Machine-learning estimates for real and hypothetical materials

the interface of K0.5Na0.5SbO3 with LaAl0.5In0.5O3, (001) orientation, at the in-plane lattice constant of PbHfO3 was studied in an ML model of a dielectric-dependent hybrid with spin–orbit coupling (remark: this method failed a lab check), where its CBO (LaAl0.5In0.5O3 − K0.5Na0.5SbO3) equals 3.95 eV. amorphous Sb61Al39 oxynitride with 26% N was studied in ML-r2SCAN meta-GGA (remark: a learned potential made the glass), where its predicted Eg (with band tails) equals 2.21 eV. Cmce BaB2Se6(001) on P-1 Te3SeO8(001) was studied in ML-r²SCAN+rVV10 (remark: this method failed a lab check), where its work of separation per unit area equals 0.22 J/m². Within ML-r2SCAN meta-GGA, the (1 0 0) La2PtO5 surface in Pnma is found to have a surface energy per unit area of 0.89 J/m².